Machine-learning estimates, not calculations

Formula	Space group	Case	Theory	Result
rutile O2Sn	-	C–O complex (C(i)–O(i))	ML-HSE	Eb (> 0 is attractive) for Fermi energy at the valence band edge -0.57 eV
β-Ga2O3	C2/m	N–Cr complex (N(O)–Cr(i))	ML-HSE	Eb (> 0 is attractive) for (N(O)-Cr(i))²⁺ formed from N(O)⁰ + Cr(i)²⁺ 0.98 eV
alpha-quartz O2Si	-	Br–Cr complex (Br(O)–Cr(i))	ML-predicted HSE	Eb (> 0 is attractive) for neutral pair from neutral constituents 1.35 eV
cubic AsB	-	Cd–Ga complex (CdB–GaB)	ML-estimated HSE	Eb (> 0 is attractive) for (Cd(B)-Ga(B))⁺ formed from Cd(B)⁺ + Ga(B)⁰ 0.02 eV
rutile GeO2	P42/mnm	Si on O's site next to Y on Ge's site	surrogate HSE	Eb (> 0 is attractive) for Fermi energy at the conduction band edge -0.58 eV
InP	-	Ti–Cr complex (Ti(In)–Cr(i))	surrogate HSE	Eb (> 0 is attractive) for (Ti(In)-Cr(i))³⁺ formed from Ti(In)⁺ + Cr(i)²⁺ -0.5 eV
hexagonal La2O3	P-3m1	Re on La's site next to Si on La's site	ML-estimated HSE	Eb (> 0 is attractive) for (Re(La)-Si(La))⁴⁻ formed from Re(La)³⁻ + Si(La)⁻ 0.45 eV
α-Al2O3	-	Hf–Te complex (HfAl–TeO)	ML-HSE	Eb (> 0 is attractive) for neutral pair from neutral constituents 0.63 eV